Estimates, from a fitted model

For each compound: ML-estimated static permittivity; ML-estimated bulk modulus [GPa]; ML-estimated T_m [kelvins]; ML-estimated forbidden gap [electron-volts]; ML-estimated linear thermal expansion coefficient [ppm/°C]
Ca4EuGa3O10 is 14, 117, 1934, 3.57, 7.5
ZrCeTaO6 is 31, 145, 2310, 2.77, 6.8
TbFe3(GaO3)4 is 21, 210, 1625, 2.23, 8.4
Cl2O5 is 5.4, 10.7, 240, 4.46, 45.6
TiAs3O9 is 15, 52, 1124, 3.69, 7.6
GdTiNbO6 (gadolinium titanium niobate) is 31, 152, 1961, 3.77, 7.2
Sc1.9Al0.1FeS4 is 13, 81, 1744, 1.64, 8.2
LaSiSbO6 is 12, 145, 1917, 5.15, 5.7
Cu2PdO4 is 11, 133, 1220, 1.02, 8.2
SrLi2SnO4 is 11, 87, 1777, 4.47, 14.5
CaInBO4 is 11, 118, 1864, 4.66, 8.3
AgH3Br4 is 6.6, 13.4, 322, 4.23, 33.7
MgPdO3 is 11, 169, 1569, 1.90, 8.5
CuAlSiO4(OH) is 7.1, 110, 1457, 3.68, 6.6
V0.94Se0.06PO5 is 12, 47.2, 912, 2.23, 12.5
OsF0.5Br1.5O is 17, 42.5, 819, 0.96, 18.4
Ba5Ta0.22Nb3.78O15 is 43, 117, 1900, 3.83, 11.3
BaHfO5Si is 13, 103, 2170, 6.05, 7.6
Ba2Dy0.04Yb0.96NbLa0.018O6.04 is 35, 136, 2531, 3.90, 8.5
Co(BiO2)2 is 20, 57, 1264, 2.20, 11.3
orthorhombic Ti0.25Zr0.25Hf0.1875Sn0.0625Ir0.25O2 (No. 60) is 29, 176, 1825, 1.61, 4.7
Ge2N2S is 9, 71, 1409, 3.13, 5.5
SrBe3Cd2Sb4 is 21, 53, 1222, 0.48, 13.8
Ba2CdGe2O7 is 9, 81, 1653, 4.37, 10.1
KYCrWO8 is 10, 85, 1413, 2.99, 11.6
Ca2B2S5 is 9, 41.8, 1129, 3.48, 11.9
BaMg2PbO5 is 14, 105, 1684, 2.59, 11.1
Zr3SnO8 is 22, 192, 2316, 5.00, 6.2
Gd5TiGe4PO20 is 14, 139, 1709, 4.25, 5.2
Sr2Li2V4Cd2O15 is 10, 74, 1284, 3.01, 10.8
Ca3BiB6PO16 is 14, 92, 1393, 4.52, 12.0
Sr3Nb2CuO9 is 32, 142, 2027, 2.49, 9.7